Surrogate-model predictions

compound; method; remark; result
trigonal PtSe₂(0001) on top of cubic LiTl(111); estimated r2SCAN+rVV10; -; work of separation (WoS) 0.98 J/m²
Ga(010) on Mo2C(110) (ζ-Fe2N structure); estimated r2SCAN+rVV10; this method has passed no lab check, and failed one on pairs that react; interfacial cleavage energy 3.4 J/m²
cubic MgAu(110) on top of tetragonal V₃S(110); estimated r2SCAN+rVV10; -; work of separation (WoS) 2.1 J/m²
tetragonal TaMoN(001) on top of cubic Ta₃Al₂C(100); estimated r2SCAN+rVV10; -; work of separation (WoS) 3.27 J/m²
F-43m ErAuSn(110) on Cmc21 BaMgF4(010); estimated r2SCAN+rVV10; -; work of separation (WoS) 0.81 J/m²
cubic Al(100) on top of monoclinic Ni₃Sn₄(20-1); estimated r2SCAN+rVV10; -; work of separation (WoS) 2.24 J/m²
hexagonal Zr₂InN(0001) on top of cubic V(111); estimated r2SCAN+rVV10; -; work of separation (WoS) 3.91 J/m²
orthorhombic InBr(010) on top of tetragonal HgCdTe₂(100) [zincblende (110)]; estimated r2SCAN+rVV10; -; work of separation (WoS) 0.28 J/m²
Ta(110) on LiGaO2(100) (β-NaFeO2 structure); estimated r2SCAN+rVV10; this method failed a lab check: a work of adhesion's change between two substrates; interfacial cleavage energy 2.56 J/m²
orthorhombic BaCl₂(001) on top of hexagonal BeO(0001)A; estimated r2SCAN+rVV10; -; work of separation (WoS) 0.63 J/m²
tetragonal TaO₂(100) on top of cubic Fe(110); estimated r2SCAN+rVV10; -; work of separation (WoS) 2.32 J/m²
P4/mmm NbIr(101) on P-3m1 TiTe2(0001); estimated r2SCAN+rVV10; -; work of separation (WoS) 1.6 J/m²
P-3m1 PdTe2(0001) on F-43m CdS(111)A; estimated r2SCAN+rVV10; this method failed a lab check: work of separation; work of separation (WoS) 0.43 J/m²
orthorhombic SrN₆(001) on top of monoclinic TlAsS₂(001); estimated r2SCAN+rVV10; -; work of separation (WoS) 0.26 J/m²
Sc(0001)/MgTiO₃(0001); estimated r2SCAN+rVV10; this method failed a lab check: a work of adhesion's change between two substrates; interfacial cleavage energy 2.63 J/m²
hexagonal YCu₅(0001) on top of hexagonal WC(11-20); estimated r2SCAN+rVV10; -; work of separation (WoS) 3.85 J/m²